Estimated by a model fitted to DFT

formula, case, theory, remark, result
polar orthorhombic HfO2, interstitial K directly beside the Cr_i defect, ML-estimated HSE06, -, binding energy of the -1 complex 0.82 eV
θ-Al2O3, aluminum vacancy beside scandium replacing an aluminum atom, estimated HSE06, shallow levels aren't counted, transition level for -2/-3 relative to the VBM 2.35 eV